Estimates for ideal, clean interfaces

a ScSi(001)/Cu$_{2}$CdGeS$_{4}$(010) junction was studied in ML-predicted r²SCAN+rVV10 (remark: this method failed a lab check: work of separation), where its work of separation W$_{sep}$ equals 1.29 J/m^2.